formula	symmetry	method	bulk elastic modulus [GPa]
Ti3IrO8	C222, No. 21	ML-r2SCAN	194